These calculated values have been blurred a little, so none is exact

4H-SiC, Ti replacing a Si atom next to the C vacancy / approximate HSE06 / energy of the 0/-1 transition below the conduction band bottom: 1.2 eV